Estimates for ideal, clean interfaces

Formula; Theory; W_sep [J/m^2]
Pm-3m TmIn3(100) on I4/mcm Hf2Si(001); ML-r2SCAN+rVV10; 3.14
ScPt(111) on top of CuAl(001); ML-r2SCAN+rVV10; 3.07